These calculated values have been blurred a little, so none is exact

approximate HSE06 gives a nearest-neighbor pair of a lithium interstitial and a boron atom occupying a silicon site in silicon a binding energy (positive if they attract) (between neutral defects) of 1.45 eV.

approximate HSE06 predicts that Si on Hf's site next to a vacancy of O in polar orthorhombic HfO2 has a binding energy (positive if they attract) (Si_Hf(-1) + v_O(0) → Si_Hf–v_O(-1)) of 1.23 eV.

approximate HSE06 gives B in place of one C atom next to a missing Si atom in 3C-SiC (remark: B_C–v_Si(0) can rearrange into a lower defect; v_Si can rearrange into a lower defect) an equilibrium binding energy at mid-gap of 1.15 eV.

approximate HSE06 gives substitutional S on the O site as a nearest neighbour of the Ga-on-Si substitution in α-quartz SiO2 a defect-pair binding energy for Ga_Si(-1) + S_O(0) → Ga_Si–S_O(-1) of 1.04 eV.

approximate HSE06 predicts that the Y_Zr-H_i complex in monoclinic ZrO2 has a binding energy (positive if they attract) (Y_Zr(-1) + H_i(-1) → Y_Zr–H_i(-2)) of -0.24 eV.